Machine-learning estimates, not calculations

{"compound": "3C-silicon carbide", "space_group": "No. 216", "system": "S_Si–Sc_Si center", "method": "ML-estimated HSE06", "remark": "shallow levels aren't counted", "trap level E_t − E_v (+1/0) [eV]": 2.11}
{"compound": "baddeleyite-type hafnium oxide", "system": "Lu_Hf–Ni_i center", "method": "estimated HSE06", "remark": "shallow levels aren't counted", "trap level E_t − E_v (+1/0) [eV]": 2.5}
{"compound": "AlN (aluminum nitride)", "system": "C_N–Zn_Al center", "method": "ML-estimated HSE06", "remark": "shallow levels aren't counted", "trap level E_t − E_v (+2/0) [eV]": 1.11}